A fitted model's guesses for possibly hypothetical materials (not first-principles results)

Calculations on Bi2O2Te(112) with a SrCl2(111) overlayer with ML-r2SCAN+rVV10 with HSE06 band edges yield a valence offset (film less substrate) of -3.3 eV.